Machine-learning estimates, not calculations

formula	method	remark	result
Sn(100) bonded to rutile-structured GeO2(100)	surrogate r2SCAN+rVV10	this method failed a lab check: a work of adhesion's change between two substrates	interfacial cleavage energy 0.44 J m-2
hexagonal PtSn(10-11)/monoclinic Gd3BiO3(001) stack	surrogate r2SCAN+rVV10	this method failed a lab check: work of separation	work of separation (WoS) 1.85 J m-2
orthorhombic Ta5B6(010)/cubic Th(100) stack	surrogate r2SCAN+rVV10	-	work of separation (WoS) 3.83 J m-2
cubic Co2MnGe(111)/tetragonal RuO2(101) stack	surrogate r2SCAN+rVV10	-	work of separation (WoS) 3.24 J m-2
rhombohedral CaSnO3(0001)/trigonal Hf2N2S(0001) stack	surrogate r2SCAN+rVV10	-	work of separation (WoS) 0.5 J m-2
hexagonal K3Sb(10-10)/6H SiC(0001)B stack	surrogate r2SCAN+rVV10	-	work of separation (WoS) 1.96 J m-2
C2/m TaSb2(20-1) on P6/mmm SrAg5(10-10)	surrogate r2SCAN+rVV10	-	work of separation (WoS) 1.79 J m-2
TiO2(100) [P42/mnm]/cubic CdTe(100) stack	surrogate r2SCAN+rVV10	-	work of separation (WoS) 0.36 J m-2
cubic BN(110)/tetragonal Sr2ZnN2(110) stack	surrogate r2SCAN+rVV10	-	work of separation (WoS) 0.66 J m-2
orthorhombic MoGe2(001)/monoclinic ZnSiO3(110) stack	surrogate r2SCAN+rVV10	this method failed a lab check: work of separation	work of separation (WoS) 1.36 J m-2
I4/mcm Ta5Si3(110) on Im-3m V(110)	surrogate r2SCAN+rVV10	-	work of separation (WoS) 4.97 J m-2
I4/mmm TiGa3(001) on Pn-3m Ag2O(100)	surrogate r2SCAN+rVV10	this method failed a lab check: work of separation	work of separation (WoS) 3.98 J m-2
Sr(001) on Ta-ended TaN(10−12) (tungsten carbide structure)	surrogate r2SCAN+rVV10	this method has passed no lab check, and failed one on pairs that react	interfacial cleavage energy 1.7 J m-2
tetragonal Nb5Te4(100)/hexagonal MoN(11-20) stack	surrogate r2SCAN+rVV10	-	work of separation (WoS) 1.67 J m-2
La(001) bonded to B-ended Mo2B(001)	surrogate r2SCAN+rVV10	this method has passed no lab check, and failed one on pairs that react	interfacial cleavage energy 2.94 J m-2
monoclinic Ni3Sn4(001)/tetragonal IrO2(110) stack	surrogate r2SCAN+rVV10	-	work of separation (WoS) 2.31 J m-2
hexagonal Er(0001)/cubic Rb2TeCl6(111) stack	surrogate r2SCAN+rVV10	this method failed a lab check: work of separation	work of separation (WoS) 2.33 J m-2
Ir(001) on NiGe(111) (MnP structure)	surrogate r2SCAN+rVV10	this method has passed no lab check, and failed one on pairs that react	interfacial cleavage energy 4.33 J m-2
tetragonal MgSiAs2(101)/tetragonal Cu2CdSiTe4(001) stack	surrogate r2SCAN+rVV10	-	work of separation (WoS) 0.84 J m-2
TiAl(101) on VSi2(0001) (C40 structure)	surrogate r2SCAN+rVV10	this method has passed no lab check, and failed one on pairs that react	interfacial cleavage energy 3.66 J m-2
P6/mmm LaZn5(10-10) on P63/mmc Mg(10-10)	surrogate r2SCAN+rVV10	-	work of separation (WoS) 1.95 J m-2
hexagonal PtSb(10-11)/cubic TmIn3(100) stack	surrogate r2SCAN+rVV10	-	work of separation (WoS) 2.47 J m-2
cubic TbZn(100)/cubic Ge(110) stack	surrogate r2SCAN+rVV10	this method failed a lab check: work of separation	work of separation (WoS) 2.61 J m-2
tetragonal YSi2(103)/tetragonal SnO2(101) stack	surrogate r2SCAN+rVV10	this method failed a lab check: work of separation	work of separation (WoS) 2.29 J m-2